Approximate values from a learned model for known or invented materials.

Formula; Space group; System; Method; Remark; Defect's formation energy in mid-gap, under the growth that favours it [eV]
Cd4SeS3; Pmn2_1, No. 31; lithium at an interstitial site (Li_i); an ML model of the study of a defect (r2SCAN, against HSE06's band edges); further charges may be stable; -0.27